Learned estimates of DFT results.

When K2O3Se (space group P-3) (T = 300 K) is calculated with ML-r²SCAN, the tunnelling contribution as a percentage of thermal conductivity is 29.
We ran ML-r²SCAN on AsBe2HO5 (space group P-1) (T = 300 K) and found that its tunnelling contribution as a percentage of thermal conductivity is 4.